ML estimates:

When TlVHCl6 in P1 is calculated with ML-r2SCAN+U+rVV10, the estimated E_gap is 1.17 eV.

We ran ML-r2SCAN with HSE06's shift on amorphous Al79Zn21 oxide (remark: a learned potential made the glass; this method failed a lab check) and found that its estimated band gap energy by the Tauc method is 4.47 eV.

We ran ML-PBEsol on the (130) surface of TaV2P in Cmcm and found that its workfunction is 4.36 eV.

We ran ML-r²SCAN on Si0.45Co0.37B0.18 glass (remark: a learned potential made the glass; the modulus is about 15% above a fully relaxed glass's) and found that its elastic modulus (E) is 176 GPa.

We ran ML-r²SCAN on the Ag(Hg) alloy at 800 K and found that its free energy of grain boundary segregation is -0.13 eV.

We ran ML-HSE06 on the (100) surface of InAl2As3 in Imm2 (from the bulk band edges) and found that its E_vac − E_VBM is 5.61 eV.

When S0.7As0.13Si0.1Sb0.07 glass is calculated with ML-HSE06 (remark: a learned potential made the glass), the estimated band gap excluding tail states is 2.82 eV.

We ran ML-r2SCAN+rVV10 with HSE06 band edges on the Ge_Ga defect in AlGaCu2Te4 in I-4, #82 (remark: further charges may be stable) and found that its charge-state transition level (+1/0) referenced to the VBM is 0.71 eV.